europium on top of diamond(110) / ML-r2SCAN / areal energy density of the interface 3.36 J/m^2
titanium diantimonide on top of gallium nitride (000-1) / ML-r2SCAN / areal energy density of the interface 0.71 J/m^2
Cr3Ge on top of gallium arsenide (110) / ML-r2SCAN / areal energy density of the interface 1.79 J/m^2
lutetium on top of Ga2AsSb(001) / ML-r2SCAN / areal energy density of the interface -3.01 J/m^2